Predictions of a model fitted to DFT for materials that may not exist:

ML-DFT-r2SCAN run on tetragonal HfMg₆MnGa₃Pt₂(1 0 1) surface (I4₁md) finished: work function = 3.67 eV
ML-r²SCAN+rVV10 with HSE06 band edges run on Cu(111) on LiCl(110) (rock salt structure) finished: electron barrier = 3.91 eV
ML-DFT-r2SCAN run on LaNaOS (P4/nmm) finished: electronic permittivity by r2SCAN = 4.31
ML-r²SCAN with hybrid band edges run on Sn₀.₆Zr₀.₄O₂ deposited on ML MoS₂ (remark: a learned potential made the glass; this method failed a lab check) finished: electron barrier = -0.18 eV
ML-DFT-r2SCAN run on Au3AlFe5 (R-3m) finished: estimated band gap = 0.00 eV
an ML model of a dielectric-dependent hybrid + SOC run on KTaO3/Sr0.5Pb0.5HfO3 on La0.5Bi0.5Ga0.25Sc0.75O3(001) (remark: this method failed a lab check) finished: electron barrier from the first layer into the second = 1.27 eV
ML-r²SCAN+rVV10 run on monoclinic La₃PdGa (C2/m) finished: estimated band gap = 0.00 eV
ML-r²SCAN+U, with HSE06's ε∞ run on orthorhombic Ti₃GeO₈ (Amm2) finished: static dielectric constant = 70
ML-DFT-HSE06 run on monoclinic Tm₂IrO₅ (C2/c) finished: formation energy = -2.60 eV per atom
ML-DFT-r2SCAN run on tetragonal SrNiAgGe (P4/nmm) finished: shear modulus = 22.6 GPa
ML-DFT-r2SCAN run on monoclinic Sr₂Hf₂Au₃N₂₅ (C2/c) finished: electron effective mass = 1.58 electron masses
ML-DFT-HSE06 run on trigonal KGd(CO₃)₂ (P3m1), native C interstitial (Cᵢ) (remark: further charges may be stable) finished: transition level above valence band (0/-1) = 4.18 eV
ML-DFT-r2SCAN run on cubic Sc₂Ti₂O₇(1 1 0) surface (Fd3̄m) finished: surface energy = 1.09 J/m²
ML-r²SCAN on a learned potential's paths run on GdTaO4 (Pbcn), O migration by the vacancy mechanism, charge: -2, path: the easiest finished: migration barrier = 0.70 eV
ML-r²SCAN+rVV10 run on BaZn8Sb2P4 (I-4m2), (001) surface finished: work function = 2.73 eV
ML-DFT-r2SCAN run on orthorhombic ZrYSi(0 0 1) surface (Cmmm) finished: surface energy = 1.44 J/m²